Estimates for ideal, clean interfaces

At the surrogate r2SCAN+rVV10 level, Ta2N (10-10) [P-31m] on a Ta3N5 (001) [Cmcm] substrate (remark: this method failed a lab check: work of separation) shows a work of separation of 3.8 J/m².